# Approximate values from a learned model for real and hypothetical materials (not first-principles results)

| compound | space group | case | method | remark | result |
|---|---|---|---|---|---|
| cubic VN(100)/tetragonal Ti₄O₅(001) interface | - | - | ML-r2SCAN+rVV10 | this method failed a lab check | interface separation energy 3.14 J m-2 |
| Ba3Y2Ge3O12 | Ia-3d | (110) surface | ML-DFT (r2SCAN) | - | valence band maximum below the vacuum level 4.60 eV |
| triclinic Mg₂Sc₄HfSiO₈ | P1, #1 | - | ML-r2SCANh | - | E_form -3.11 eV/atom |
| SiGe (18.75% Ge)–SiGe (87.5% Ge) heterointerface, coherently strained to (001)-oriented Si₀.₇₅Ge₀.₂₅ | - | - | ML-HSE06+SOC | this method failed a lab check | electron barrier from Si₀.₈₁₂₅Ge₀.₁₈₇₅ into Si₀.₁₂₅Ge₀.₈₇₅ 0.34 eV |